ML estimates for known or invented materials (not first-principles results)

ML-r2SCAN with hybrid band edges gives Si₀.₈Y₀.₂O₁.₉/4H-SiC (remark: a learned potential made the glass; this method failed a lab check) a conduction-edge offset (Si₀.₈Y₀.₂O₁.₉ relative to 4H-SiC) of 2.42 eV.

ML-r2SCAN with hybrid band edges predicts that Sc₀.₇Ti₀.₃ON₀.₄₃/GaN (remark: a learned potential made the glass; this method failed a lab check) has a conduction-edge offset (Sc₀.₇Ti₀.₃O₁N₀.₄₃ relative to GaN) of 0.73 eV.

ML-r2SCAN with hybrid band edges predicts that amorphous Ga1O1.29N0.14 on InGaP2 (remark: a learned potential made the glass; this method failed a lab check) has a conduction-edge offset (Ga₁O₁.₂₉N₀.₁₄ relative to InGaP₂) of -0.10 eV.

ML-r2SCAN with hybrid band edges gives Ga₀.₅Ti₀.₅O₁.₅N₀.₁₇/1L-MoS₂ (remark: a learned potential made the glass; this method failed a lab check) a conduction-edge offset (Ga₀.₅Ti₀.₅O₁.₅N₀.₁₇ relative to MoS₂) of 0.91 eV.

ML-r2SCAN with hybrid band edges predicts that B₀.₈Pr₀.₂O₁.₅/4H-SiC (remark: a learned potential made the glass; this method failed a lab check; 4f levels left out) has a conduction-edge offset (B₀.₈Pr₀.₂O₁.₅ relative to 4H-SiC) of 2.43 eV.

ML-r2SCAN with hybrid band edges gives Sc₀.₆B₀.₄O₀.₉₁N₀.₃₉/GaN (remark: a learned potential made the glass; this method failed a lab check) a conduction-edge offset (Sc₀.₆B₀.₄O₀.₉₁N₀.₃₉ relative to GaN) of 2.06 eV.

ML-r2SCAN with hybrid band edges gives Ga₀.₉Ti₀.₁O₁.₁₃N₀.₂₈/GaN (remark: a learned potential made the glass; this method failed a lab check) a conduction-edge offset (Ga₀.₉Ti₀.₁O₁.₁₃N₀.₂₈ relative to GaN) of 0.38 eV.

ML-r2SCAN with hybrid band edges predicts that Nd₀.₉Ge₀.₁O₁.₄₅/1L-WSe₂ (remark: a learned potential made the glass; this method failed a lab check; 4f levels left out) has a conduction-edge offset (Nd₀.₉Ge₀.₁O₁.₄₅ relative to WSe₂) of 2.75 eV.

ML-r2SCAN with hybrid band edges predicts that Hf₀.₉Zn₀.₁O₁.₉/SiGe (remark: a learned potential made the glass; this method failed a lab check) has a conduction-edge offset (Hf₀.₉Zn₀.₁O₁.₉ relative to SiGe) of 1.98 eV.

ML-r2SCAN with hybrid band edges predicts that La₀.₇Hf₀.₃O₁.₄₁N₀.₁₆/GaN (remark: a learned potential made the glass; this method failed a lab check) has a conduction-edge offset (La₀.₇Hf₀.₃O₁.₄₁N₀.₁₆ relative to GaN) of 1.58 eV.

ML-r2SCAN with hybrid band edges gives La₀.₅Ir₀.₅O₁.₂₇N₀.₃₂/GaN (remark: a learned potential made the glass; this method failed a lab check) a conduction-edge offset (La₀.₅Ir₀.₅O₁.₂₇N₀.₃₂ relative to GaN) of 0.86 eV.

ML-r2SCAN with hybrid band edges gives Dy₀.₇B₀.₃O₁.₅/GaN (remark: a learned potential made the glass; this method failed a lab check; 4f levels left out) a conduction-edge offset (Dy₀.₇B₀.₃O₁.₅ relative to GaN) of 2.12 eV.